tetragonal LiCa6Co(SeO3)8 [I-4] by ML-r2SCAN+U, with HSE06's ε∞ => total (electronic + ionic) dielectric constant 9.5
trigonal Y6Co2GeN8 [P321] by ML-r2SCAN+rVV10 => rigidity modulus 92 GPa
orthorhombic MgSiN2 [Pna21], aluminum substitutional on silicon (Al_Si) by ML-r2SCAN with HSE06 band edges (remark: further charges may be stable) => (0/-) level relative to the valence band maximum 0.91 eV
rhombohedral IrAl [R-3m], (0001) face by ML-r²SCAN => DFT-r2SCAN NH3 adsorption energy -1.15 eV
crystalline NiN gate on amorphous HfSiO4, with 7 O/nm² at the interface by ML-r²SCAN (remark: a learned potential made the glass; this method failed a lab check) => gate electrode EWF 5.79 eV
Ti2Ta4S [P4/nmm] by ML-r²SCAN => formation enthalpy -0.40 eV atom⁻¹
non-crystalline indium-silicon-selenium (7 at.% In, 46 at.% Si and 47 at.% Se) by ML-r2SCAN+rVV10 (remark: a learned potential made the glass) => modulus of elasticity 35.2 GPa
Sr gate on amorphous HfSiO4 by ML-r²SCAN (remark: a learned potential made the glass; this method failed a lab check) => gate electrode EWF 3.63 eV
LuPO4 [P2/c] by ML-HSE06 => high-frequency relative permittivity 3.12
hexagonal MoSe2 [P63/mmc], tin substitutional on molybdenum (Sn_Mo) by ML-r2SCAN+rVV10 with HSE06 band edges (remark: further charges may be stable) => (0/-) level relative to the valence band maximum 0.52 eV
hexagonal MnRb3S6 [P6322], (0001) face by ML-RPBE => DFT-RPBE OH adsorption energy 0.60 eV
rhombohedral InF3 (01-12) covered by cubic NaCl (100) by ML-r2SCAN+rVV10 (remark: this method failed a lab check) => W_sep 0.48 J m-2
monoclinic Pa2Sm4O11 [C2/c] by ML-r2SCAN, without spin-orbit coupling, over all directions => CBM effective mass 13.1 mₑ
triclinic Na2MgSnS4 [P-1], (010) face by ML-r²SCAN => ionization potential (IP) 5.53 eV
non-crystalline Si-Zr-Mg-O (cation ratio Si:Zr:Mg = 64:18:18) by ML-r2SCAN+rVV10 (remark: a learned potential made the glass) => ΔEf -3.08 eV atom⁻¹
YCl3 in bilayer form by ML-r2SCAN+rVV10 (remark: this method failed a lab check) => work of separation W_sep 0.149 J m-2
non-crystalline B-Si-Ca-Ti-O (cation ratio B:Si:Ca:Ti = 55:22:11:12) by ML-r²SCAN (remark: a learned potential made the glass) => static k value 5.94
rhombohedral CoV6Te8F6 [R3] by ML-r²SCAN => estimated band gap 0.00 eV
WC-type ZrTe (10-11) on top of cubic MgAl2O4 (110) by ML-r2SCAN+rVV10 with HSE06 band edges (remark: this method failed a lab check) => electron Schottky barrier 2.44 eV
tetragonal PrCo2Ge2 [I4/mmm], (001) face by ML-RPBE => DFT (RPBE) adsorption energy for C* 2.99 eV
In6SnHgS12 [C2] by ML-r2SCAN+rVV10 => formation enthalpy -0.66 eV atom⁻¹
monoclinic SrFe(NO4)F2 [P21/c] by ML-r2SCAN+U => rigidity modulus 27.9 GPa
Si2ON2 [Cmc21], interstitial H by an ML model of the study of a defect (r2SCAN, against HSE06's band edges) (remark: further charges may be stable) => ΔHf of the defect at EF = E_VBM + Eg/2 in its most favorable growth limit 2.11 eV